The (101) facet of FePt2Cu3 (space group Fddd) was studied in ML-DFT (r2SCAN), where its surface energy equals 1.87 J/m2.
The (001) facet of Na2MgHf2S6 (space group C2/m) was studied in ML-r²SCAN+rVV10, where its surface energy equals 0.53 J/m2.
Within ML-r²SCAN+U, the (100) surface of K3NaLi6Mo2O12 (space group I-4) is found to have a surface energy of 0.45 J/m2.
The (021) facet of Mg24Os5Au3 (space group C222) was studied in ML-DFT (r2SCAN), where its surface energy equals 1.07 J/m2.